Estimates, from a fitted model

Columns: ML-estimated lattice constant a [Å]; ML-estimated bulk modulus B [GPa]; ML-estimated formation enthalpy [eV/atom]
I-43d Ca2.83Dy1.17Bi3: 8.71 44.3 -1.0
Fd3̄m CaSm₂O₄: 9.00 116 -3.6
P6₃/mmc Fe₁.₅₅Mn₁.₄₅Sn₀.₉Sb₀.₁: 5.413 86 -0.06
Fm3̄m K₂OsF₀.₂₄Br₅.₇₆: 10.36 14.6 -1.1
P42/n HfN4O12: 10.68 19.1 -0.79
R3̄ YI₃O₉: 9.42 41.2 -1.0
P4/mmm Zr₃Si₁₁Pd: 4.416 127 -0.51
P3̄m1 Nb₀.₁₄Ti₀.₈₆S₂: 3.387 47.9 -1.4
R3̄ BiPSe₃: 6.56 33.7 -0.22
F4̄3m GaN₀.₉₂Mg₀.₀₈: 5.099 187 -0.72
R-3 Tl0.8K0.2AsF6: 8.50 13.8 -2.3
Fm3̄m Co₂Fe₀.₃₃Cr₀.₆₇Si: 5.753 230 -0.39
P6₃ Pr₃BiWO₉: 7.97 119 -2.9
shandite-type Ni₃Tl₂S₂: 4.980 64 -0.32
Fm3̄m TmZnAu₂: 6.68 112 -0.69
P31c YBaCo₂.₃₆Fe₁.₆₄O₇: 5.104 111 -2.2
R3̄c Ca₃InRhO₆: 9.00 141 -2.5
I4/mmm TbCu₂.₄₅Ga₉.₅₅: 5.556 84 -0.28
P6̄2m MnFeSb: 5.497 73 -0.14
R3̄c Ca₀.₅₃Mg₀.₄₇GeO₃: 6.297 116 -2.6
I4₁/a Rh₂Se₉Br₆: 11.13 16.0 -0.32
R3̄c Ba₄PdO₆: 9.88 88 -2.4
Fm3̄m BaTePb₂O₆: 7.18 92 -1.7
P6₃mc KBa₃Ca₄Mg₃V₇O₂₈: 6.79 82 -3.0